Values estimated by a neural network for real and hypothetical materials (not first-principles results).

Calculations on interstitial F in PbLa₂S₄ in I4̄2d, #122 with ML-r2SCAN, against HSE06's band edges yield a trap depth of the deepest defect level, relative to the nearest band edge of 0.78 eV.
Calculations on N on O's site in Hf7TiO16 in P-1 with ML-r2SCAN, against HSE06's band edges yield a trap depth of the deepest defect level, relative to the nearest band edge of 1.64 eV.
With ML-r2SCAN+rVV10, against HSE06's band edges, we obtain for interstitial H in LiAl₅S₈ in P4̄2m, #111 a trap depth of the deepest defect level, relative to the nearest band edge of 1.26 eV.
Calculations on an Al dopant on a Sn site in ZrSnO₄ in Cmmm, #65 with ML-r2SCAN, against HSE06's band edges yield a trap depth of the deepest defect level, relative to the nearest band edge of 0.85 eV.
Calculations on an Al dopant on a Ti site in TiHfO₄ in Cmmm, #65 with ML-r2SCAN, against HSE06's band edges yield a trap depth of the deepest defect level, relative to the nearest band edge of 0.58 eV.
With ML-r2SCAN+rVV10, against HSE06's band edges, we obtain for interstitial Li in Sb₈Se₉S₃ in P1̄, #2 a trap depth of the deepest defect level, relative to the nearest band edge of 0.210 eV.
Calculations on interstitial H in BeCN₂ in I4̄2d, #122 with ML-r2SCAN+rVV10, against HSE06's band edges yield a trap depth of the deepest defect level, relative to the nearest band edge of 2.67 eV.
With ML-r2SCAN, against HSE06's band edges, we obtain for a P dopant on a S site in orthorhombic AgInS₂ a trap depth of the deepest defect level, relative to the nearest band edge of 0.65 eV.
Calculations on interstitial H in Ag₂SnTe₂Se in Cmc2₁, #36 with ML-r2SCAN+rVV10, against HSE06's band edges yield a trap depth of the deepest defect level, relative to the nearest band edge of 0.150 eV.
Calculations on interstitial Rb in CuHgBe₂GaTe₅ in P2₁, #4 with ML-r2SCAN+rVV10, against HSE06's band edges yield a trap depth of the deepest defect level, relative to the nearest band edge of 0.390 eV.
Calculations on interstitial Cu in TeSe₂ in C2, #5 with ML-r2SCAN+rVV10, against HSE06's band edges yield a trap depth of the deepest defect level, relative to the nearest band edge of 0.314 eV.
Calculations on a Ga dopant on a Ge site in ZnAl₂GeN₄ in I4̄2m, #121 with ML-r2SCAN, against HSE06's band edges yield a trap depth of the deepest defect level, relative to the nearest band edge of 0.78 eV.
Calculations on a Se dopant on a Cl site in HfTe₈Cl₆ in P1̄, #2 with ML-r2SCAN+rVV10, against HSE06's band edges yield a trap depth of the deepest defect level, relative to the nearest band edge of 0.54 eV.
Calculations on a P dopant on a Si site in NiSi₆₄ in R3̄m, #166 with ML-r2SCAN, against HSE06's band edges yield a trap depth of the deepest defect level, relative to the nearest band edge of 0.160 eV.
Calculations on an Au dopant on a Sc site in CdScNpO₆ in P3̄1c, #163 with ML-r2SCAN, against HSE06's band edges yield a trap depth of the deepest defect level, relative to the nearest band edge of 1.31 eV.